Machine-learning estimates, not calculations

According to surrogate r2SCAN+rVV10, the rhombohedral RbSmSe2(10-14)/tetragonal OsAl2(001) interface has a work of separation of 1.04 J m-2.
At the surrogate r2SCAN+rVV10 level, the hexagonal AlTi4N3(0001)/tetragonal Pa(101) interface shows a work of separation of 4 J m-2.
At the surrogate r2SCAN+rVV10 level, the cubic LaSn3(110)/cubic PrPt2(111) interface shows a work of separation of 2.67 J m-2.
At the surrogate r2SCAN+rVV10 level, P-3m1 SiTe2(01-11) on I4/mmm In(001) shows a work of separation of 0.55 J m-2.
According to surrogate r2SCAN+rVV10, the MoB2(01−12) (rhombohedral MoB2 type)/Na(110) interface (remark: this method has passed no lab check, and failed one on pairs that react) has a work of separation of 1.63 J m-2.
At the surrogate r2SCAN+rVV10 level, the cubic Po(100)/hexagonal NbAu2(10-11) interface shows a work of separation of 1.51 J m-2.
According to surrogate r2SCAN+rVV10, the hexagonal Ti5Si3(10-10)/cubic Mo(110) interface has a work of separation of 4.81 J m-2.
At the surrogate r2SCAN+rVV10 level, the tetragonal TaO2(110)/tetragonal PbTiO3(100) interface (remark: this method failed a lab check: work of separation) shows a work of separation of 1.8 J m-2.
At the surrogate r2SCAN+rVV10 level, Fm-3m LaTe(100) on Pm-3m TiRu(100) shows a work of separation of 2.63 J m-2.
According to surrogate r2SCAN+rVV10, the cubic TaRuSb(110)/cubic CsPbBr3(100) interface has a work of separation of 1.16 J m-2.
At the surrogate r2SCAN+rVV10 level, the LaInO3(001) (orthorhombic perovskite type)/Os(0001) interface (remark: this method failed a lab check: a work of adhesion's change between two substrates) shows a work of separation of 2.1 J m-2.
At the surrogate r2SCAN+rVV10 level, the cubic Pb(111)/6H SiC(0001)B interface (remark: this method failed a lab check: work of separation) shows a work of separation of 2 J m-2.